Machine-learning estimates, not calculations

Compound  Theory  Remark  Work of separation [J/m²]
ZnRh2O4 (100) on top of Sr3As4 (110)  ML-predicted r2SCAN+rVV10  -  2.68
Sr2SnS4 (010) on top of CuGaTe2 (110)  ML-predicted r2SCAN+rVV10  -  0.64
Pm-3m SrMg(100) on C2 Ni5Ge3(100)  ML-predicted r2SCAN+rVV10  -  2.69
Pm-3m ZrIr3(100) on I-42d ZnGeP2(110)  ML-predicted r2SCAN+rVV10  this method failed a lab check: work of separation  3.89
MoP2 (021) on top of δ-NbN (100)  ML-predicted r2SCAN+rVV10  -  1.88
Pm-3n Nb3Sn(110) on P6/mmm BaAg5(11-21)  ML-predicted r2SCAN+rVV10  -  2.37
ZrRh3 (110) on top of Ca3SiO (001)  ML-predicted r2SCAN+rVV10  this method failed a lab check: work of separation  2.48
Gd2BiO2 (001) on top of Cu3NbSe4 (100)  ML-predicted r2SCAN+rVV10  this method failed a lab check: work of separation  1.79
NdS (100) on top of RuSi (100)  ML-predicted r2SCAN+rVV10  this method failed a lab check: work of separation  2.17
Nb3Au (100) on top of TmMg (100)  ML-predicted r2SCAN+rVV10  -  3.45
NbAs (001) on top of rhombohedral Al2O3 (01-12)  ML-predicted r2SCAN+rVV10  this method failed a lab check: work of separation  2.36
MgPd (100) on top of Ho (10-10)  ML-predicted r2SCAN+rVV10  -  3.4
PdTe2 (0001) on top of PtTe (0001)  ML-predicted r2SCAN+rVV10  -  0.71
Fm-3m Pd(111) on I-42d CuBSe2(103)  ML-predicted r2SCAN+rVV10  this method failed a lab check: work of separation  1.63
Os (0001) on top of RuAl2 (001)  ML-predicted r2SCAN+rVV10  this method failed a lab check: work of separation  4.92
VB (010) on top of Mo3Al2C (100)  ML-predicted r2SCAN+rVV10  -  5.77